Surrogate-model predictions for materials that may not exist (not simulated directly):

We ran ML-r²SCAN on CaZrGePb2S5O3 (space group C2/c, no. 15) and found that its effective mass of electrons is 0.58 m_e. When PaY2CaPN5F2 (space group P-1, no. 2) is calculated with ML-r²SCAN, the effective mass of electrons is 2.8 m_e. When Cs2Mn(CO3)2 (space group R-3m) is calculated with ML-r²SCAN, the effective mass of electrons is 1.22 m_e. When Cs4In2Mo2I3Cl9 (space group P1) is calculated with ML-r2SCAN+U+rVV10, the effective mass of electrons is 3.2 m_e.